The following values are all machine-learning estimates of the named functional's results, rather than calculations or measurements. Some random noise has been added.

System: orthorhombic perovskite-structured calcium titanate (100) covered first with 11.1 Cr atoms per square nanometre and then with rhodium(001) (remark: not checked against measurements); functional: ML-estimated DFT (r2SCAN); relaxed separation work (lower of the values for leaving the impurity on the film or on the substrate): 1.83 J/m^2.
Within ML-estimated hybrid DFT (HSE06), the pair binding energy (energy released on pairing) for neutral pair from neutral constituents for a substitutional W atom neighboring a vanadium interstitial in germanium (Ge) comes to about 2.6 eV.
For the defect in diamond-cubic Ge (Fd-3m) made by adding an interstitial Na atom to a cluster of four Al substituted next to a vacancy (remark: all defects neutral), the incremental interstitial binding energy expected from ML-estimated hybrid DFT (HSE06) is about 0.81 eV.
For reference, the ML-estimated hybrid DFT (HSE06) binding energy of the complex (positive means attraction) for neutral defects for a manganese substitutional on zirconium complexed with the scandium interstitial in monoclinic HfZrO4 (HZO) (Pc, modeled as an ordered alloy) is 6.60 eV.
The ML-estimated r²SCAN+rVV10 data give the relaxed adhesion energy (work per area to split the interface, minimized over which surface keeps the impurity) for a layer of ruthenium(0001) on a substrate of B-ended aluminium diboride-structured hafnium diboride (0001) with 1.2e15 atoms/cm² of O sandwiched between them (remark: this method has passed no lab check, and failed one on pairs that react) as 1.81 J/m^2.
For the defect-pair binding energy (all species neutral, positive for attraction) of one vanadium atom adsorbed on the sheet directly beside a single C adatom in monolayer molybdenum disulfide, ML-estimated hybrid DFT (HSE06) yields about 3.3 eV.
The ML-estimated hybrid DFT (HSE06) result for the binding energy for neutral pair from neutral constituents (positive if bound) of a substitutional hafnium impurity neighboring a substitutional chlorine impurity in Ge is 2.5 eV.
The predicted binding energy (positive if they attract) (between neutral defects) for C on Si's site next to Te on Si's site in diamond cubic Si (Fd-3m), using ML-estimated hybrid DFT (HSE06), is 0.82 eV.
Turning to a nearest-neighbor Ru_i–La_Ti pair in anatase TiO2, the ML-estimated hybrid DFT (HSE06) association energy for neutral defects (energy cost of separating the pair) amounts to 3.7 eV.
Turning to interstitial Sc where trivanadium silicide meets SiGe(001) (remark: an idealized interface), the ML-estimated DFT (r2SCAN) minimum segregation energy (interface minus semiconductor interior, at the most favourable site) amounts to -1.9 eV.
Question: For the a-Hf0.7Ga0.3O1.85/SiGe3(001) heterointerface hosting a single F interstitial (remark: an idealized interface; a learned potential made the glass), what is the dopant segregation energy (best interface site relative to the semiconductor interior, negative if the interface is preferred) in ML-estimated DFT (r2SCAN)? Answer: -1.2 eV.
Applied to Li on Si's site next to Mg on Ge's site in zinc-blende SiGe (F-43m, an ordered alloy), ML-estimated hybrid DFT (HSE06) gives the binding energy (positive if they attract) (between neutral defects) as 2.1 eV.
In this work, the binding energy (positive if they attract) (between neutral defects) for the Pdᵢ–O_S center in 2H-molybdenum(IV) sulfide (P6₃/mmc) at the ML-estimated hybrid DFT (HSE06) level is 0.3 eV.
